Estimates from a network trained on simulations for known or invented materials

Calculations on LaGaO3/LaScO3 on BaHf0.25Ti0.75O3(001) with an ML model of a dielectric-dependent hybrid + SOC (remark: this method failed a lab check) yield a conduction-band offset (LaScO3 minus LaGaO3) of 0.8 eV.

With an ML model of a dielectric-dependent hybrid + SOC, we obtain for the Ba0.5Ca0.5HfO3/La0.5Bi0.5LuO3 interface, pseudomorphic on Sr0.5Ca0.5SnO3(001) (remark: this method failed a lab check) a conduction-band offset (La0.5Bi0.5LuO3 minus Ba0.5Ca0.5HfO3) of -0.6 eV.

Calculations on the BiScO3/K0.5Ag0.5TaO3 interface, pseudomorphic on AgNbO3(001) with an ML model of a dielectric-dependent hybrid + SOC (remark: this method failed a lab check) yield a conduction-band offset (K0.5Ag0.5TaO3 minus BiScO3) of -0.7 eV.

Calculations on the Sr0.5Ca0.5HfO3/Ba0.5Ca0.5Hf0.25Ti0.75O3 interface, pseudomorphic on KNbO3(001) with an ML model of a dielectric-dependent hybrid + SOC (remark: this method failed a lab check) yield a conduction-band offset (Ba0.5Ca0.5Hf0.25Ti0.75O3 minus Sr0.5Ca0.5HfO3) of -2.4 eV.